Rough figures, taken from calculations and perturbed at random.

The approximate HSE result for the metastable transition level below conduction band (-1/-2) of a hafnium dopant on a silicon site neighboring a germanium dopant on a silicon site in β-Si3N4 (P63/m) is about 1.75 eV.
When a silicon dopant on a hafnium site neighboring a nitrogen dopant on an oxygen site in ferroelectric orthorhombic HfO2 is treated with approximate HSE, the metastable transition level below conduction band (+2/+1) is 3.60 eV.
Result for a missing phosphorus atom in zinc-blende GaP (remark: v_P(-3) can rearrange into a lower defect; v_P can rearrange into a lower defect; a lower state of v_P(-3) may be missing), approximate HSE level, metastable transition level below conduction band (-2/-3): 0.39 eV.
The approximate HSE prediction for the metastable transition level below conduction band (+6/+5) of hydrogen at an interstitial site neighboring a carbon dopant on an oxygen site in cubic In2O3 (remark: the host may rearrange around C_O–H_i(+5); C_O–H_i(+5) may not be converged) is 1.75 eV.
If approximate HSE is used for Cl on O's site next to Y on Zr's site in monoclinic ZrO2 (P21/c), the resulting metastable transition level below conduction band (+1/0) is about 4.25 eV.
With exchange and correlation described by approximate HSE, the metastable transition level below conduction band (-1/-2) for hydrogen at an interstitial site neighboring a magnesium dopant on a boron site in hexagonal BN is 1.3 eV.
According to approximate HSE, the metastable transition level below conduction band (+1/0) for a missing nitrogen atom neighboring a carbon dopant on a nitrogen site in β-Si3N4 equals 4.68 eV.
